{"compound": "NiTiO2 (nickel titanium oxide)", "space_group": "#47", "method": "ML-r2SCAN+U", "estimated bandgap energy [eV]": 0.00}
{"compound": "Co8GeSi7", "space_group": "#2", "method": "ML-r2SCAN", "remark": "without LO-TO splitting", "highest optical phonon frequency at Γ [cm-1]": 456}
{"compound": "(010)-oriented intermetallic MgPdFe4 surface", "space_group": "#63", "method": "ML-r2SCAN", "WF [eV]": 3.97}
{"compound": "amorphous Y42Sr41Hf17 oxide", "method": "ML-r2SCAN+rVV10", "remark": "a learned potential made the glass", "elastic modulus [GPa]": 83}
{"compound": "film of cubic GeTe(100) on Bi2Te2S(0001)", "method": "ML-r2SCAN+rVV10 with HSE06 band edges", "band offset VBM(GeTe) − VBM(Bi2Te2S) [eV]": 1.05}
{"compound": "(110)-oriented intermetallic UNi2 surface", "space_group": "#227", "method": "ML-RPBE", "Ead of S using RPBE [eV]": -2.54}
{"compound": "glassy Te0.37Nb0.33Zr0.3O2.17", "method": "ML-r2SCAN with HSE06's shift", "remark": "a learned potential made the glass; this method failed a lab check", "estimated optical gap E_opt from Tauc extrapolation [eV]": 3.89}
{"compound": "interface between Fe3Si and InAs(001)", "method": "ML-r2SCAN", "interface energy [J/m2]": 1.90}
{"compound": "CaTh2Ge2 (calcium thorium germanide)", "space_group": "#127", "system": "(301) surface", "method": "ML-r2SCAN", "surface energy [J/m2]": 1.20}
{"compound": "Ra4Hf3SnO12 (radium hafnium tin oxide)", "space_group": "#2", "system": "C atom occupying an O lattice site (C_O)", "method": "ML-HSE06", "remark": "further charges may be stable", "transition level ε(0/-) measured from the VBM [eV]": 3.08}
{"compound": "glassy tantalum silicon oxynitride (Si/(Ta+Si) = 0.5, N/(N+O) = 0.14)", "method": "ML-r2SCAN", "remark": "a learned potential made the glass", "estimated bandgap with tail states [eV]": 2.88}
{"compound": "WN(10-10) deposited on ZnCN2(110)", "method": "ML-r2SCAN+rVV10 with HSE06 band edges", "remark": "this method failed a lab check", "Schottky barrier Φn [eV]": 2.96}
{"compound": "C17H12ClNO", "space_group": "#2", "method": "ML-r2SCAN+rVV10", "r2SCAN-BTE orientationally averaged lattice thermal conductivity at 300 K in the isotopically pure limit [W/m-K]": 1.65}
{"compound": "O8Sb2SnZn", "space_group": "#12", "method": "ML-r2SCAN", "optical permittivity ε_opt": 4.18}
{"compound": "ZrIr2 on Si(110), with segregated Te", "method": "ML-r2SCAN", "interface energy [J/m2]": 0.20}
{"compound": "Hg2Cd2ZnSe5 (mercury cadmium zinc selenide)", "space_group": "#119", "system": "neutral Se vacancy (V_Se), Se-rich", "method": "ML-r2SCAN", "formation enthalpy [eV]": 1.60}
{"compound": "glassy gallium lead oxynitride (Pb/(Ga+Pb) = 0.49, N/(N+O) = 0.39)", "method": "ML-r2SCAN with HSE06's shift", "remark": "a learned potential made the glass; this method failed a lab check", "estimated optical gap E_opt from Tauc extrapolation [eV]": 2.54}
{"compound": "SrNiRhGe2 (strontium nickel rhodium germanide)", "space_group": "#129", "method": "ML-r2SCAN", "ħω_p [eV]": 4.06}
{"compound": "Na3HoP2 (sodium holmium phosphide)", "space_group": "#164", "method": "ML-HSE06", "remark": "4f levels left out", "estimated bandgap energy [eV]": 1.16}
{"compound": "AlxGa1−xAs (x = 0.0625)–InxAl1−xP (x = 0.1875) heterointerface, pseudomorphic on GaAs(001)", "method": "ML-HSE06 with spin–orbit coupling", "remark": "this method failed a lab check", "band offset VBM(Al0.0625Ga0.9375As) − VBM(In0.1875Al0.8125P) [eV]": 0.82}
{"compound": "glassy Ga0.59Zn0.21P0.15In0.05O1.54", "method": "ML-r2SCAN+rVV10", "remark": "a learned potential made the glass", "formation energy per atom (E_form) [eV atom⁻¹]": -2.04}
{"compound": "BiRu7Pb8O28 (bismuth ruthenium lead oxide)", "space_group": "#15", "system": "(11-1) surface", "method": "ML-r2SCAN+rVV10", "surface energy [J/m2]": 1.09}
{"compound": "Al2O7Si2", "space_group": "#15", "method": "ML-r2SCAN+rVV10", "estimated bandgap energy [eV]": 6.11}
{"compound": "intermetallic Sn2Rh3Zn4Sc", "space_group": "#115", "method": "ML-r2SCAN", "bulk modulus B0 [GPa]": 127}
{"compound": "Th12ZnPd45Pt2", "space_group": "Pmna", "method": "ML-r2SCAN", "estimated bandgap energy [eV]": 0.00}
{"compound": "intermetallic CuAl4Sc", "space_group": "#123", "method": "ML-r2SCAN", "bulk modulus B0 [GPa]": 97}
{"compound": "β-AlxIn1−xGaO3 (x = 0.5)–β-(AlxIn1−x)2O3 (x = 0.75) heterointerface, pseudomorphic on β-Al0.25Ga1.75O3(001)", "method": "an ML model of a dielectric-dependent hybrid with spin–orbit coupling", "remark": "this method failed a lab check", "band offset VBM(β-Al0.5In0.5GaO3) − VBM(β-Al1.5In0.5O3) [eV]": 0.50}
{"compound": "amorphous Ta65Mg23Te12 oxide", "method": "an ML model of a learned potential", "dens. [g/cm³]": 6.07}
{"compound": "P-3m1 La2O3(0001) on R-3m B6As(10-11)", "method": "ML-r2SCAN+rVV10", "remark": "this method failed a lab check", "ideal work of separation [J/m2]": 1.70}
{"compound": "Na3Al2P3 (sodium aluminum phosphide)", "space_group": "#63", "method": "ML-r2SCAN", "estimated bandgap energy [eV]": 1.89}
{"compound": "InxGa1−xSb (x = 0.3125)–ZnSe1−xTex (x = 0.1875) heterointerface, pseudomorphic on GaAs(001)", "method": "ML-HSE06 with spin–orbit coupling", "remark": "this method failed a lab check", "band offset VBM(In0.3125Ga0.6875Sb) − VBM(ZnSe0.8125Te0.1875) [eV]": 1.78}
{"compound": "Na2Y7B12 (sodium yttrium boride)", "space_group": "#8", "system": "(100) surface", "method": "ML-r2SCAN", "r²SCAN ΔE_ads(Cl) [eV]": -3.03}